These calculated values have been blurred a little, so none is exact

monoclinic HfO2 (space group P21/c), Ca occupying one Hf site immediately neighbouring La substituting for Hf; approximate HSE06 (remark: the host may rearrange around Ca_Hf–La_Hf(-1); the host may rearrange around Ca_Hf(0)); pair binding energy at total charge -1: 1.11 eV